ML-r2SCAN+rVV10 predicts that amorphous Sn96Al4 (remark: a learned potential made the glass) has an average coordination number of 5. ML-r2SCAN+rVV10 gives amorphous Te42Ge35Se13Si10 (remark: a learned potential made the glass) an average coordination number of 3.